Compound	Symmetry	Theory	Interband part of Im ε(ω) at a photon energy of 1.25 eV
RhNi2Nb2	P4/mbm, no. 127	ML-r2SCAN meta-GGA	32
AgAuSn2O4	P2/m	ML-r2SCAN+rVV10	0.9
GaPdIrLa	Immm, no. 71	ML-r2SCAN meta-GGA	25
NiV3Zr2	P63/mmc, no. 194	ML-r2SCAN meta-GGA	46
Al8Cu2Co	C2/m	ML-r2SCAN meta-GGA	42
PtIrCoNb3	P4/mmm, no. 123	ML-r2SCAN meta-GGA	36
Rh3Sr2Sb2	C2/m, no. 12	ML-r2SCAN meta-GGA	20
AlW	Fd-3m, no. 227	ML-r2SCAN meta-GGA	34
Ga6ScMg	P4/mmm, no. 123	ML-r2SCAN meta-GGA	56
YTiCoFe	F-43m	ML-r2SCAN meta-GGA	27
Sr3Ir4Sb4	I4/mmm	ML-r2SCAN+rVV10	19
palladseite (Pd17Se15)	-	ML-r2SCAN meta-GGA	20